| formula | theory | Φ_Bn [eV] |
|---|---|---|
| Tl(0001) on Ga2O3(100) (β-gallia structure) | ML-r2SCAN+rVV10 with HSE06 band edges | 0.19 |
| Li₂CO₃(001) with a TiAl(101) overlayer | ML-r2SCAN+rVV10 with HSE06 band edges | 2.87 |
| Ga(010) on BeAl2O4(101) (olivine structure) | ML-r2SCAN+rVV10 with HSE06 band edges | 4.23 |
| YAlO₃(010) with an Al(111) overlayer | ML-r2SCAN+rVV10 with HSE06 band edges | 3.21 |
| LiTaO₃(101̄0) with a Hf(0001) overlayer | ML-r2SCAN+rVV10 with HSE06 band edges | 0.66 |
| Y₂SiO₅(001) with a Ni(001) overlayer | ML-r2SCAN+rVV10 with HSE06 band edges | 3.26 |
| Pb(111) on CaTiO3(100) (orthorhombic perovskite structure) | ML-r2SCAN+rVV10 with HSE06 band edges | 0.23 |
| Mg-ended KMgF₃(001) with a Zn(0001) overlayer | ML-r2SCAN+rVV10 with HSE06 band edges | 4.55 |
| Zr(0001) on Sc2Si2O7(110) (thortveitite structure) | ML-r2SCAN+rVV10 with HSE06 band edges | 1.36 |
| PbWO₄(101) with a Zn(0001) overlayer | ML-r2SCAN+rVV10 with HSE06 band edges | 1.79 |
| Mg₂SiO₄(100) with a Cu(111) overlayer | ML-r2SCAN+rVV10 with HSE06 band edges | 3.59 |
| GaN(101̄0) with a W(110) overlayer | ML-r2SCAN+rVV10 with HSE06 band edges | 1.11 |